These calculated values have been blurred a little, so none is exact

| crystal | space group | case | theory | remark | pair binding energy at total charge 0 [eV] |
|---|---|---|---|---|---|
| 4H-SiC | P63mc | O_C-V_Si complex | approximate HSE06 | v_Si can rearrange into a lower defect | 4.65 |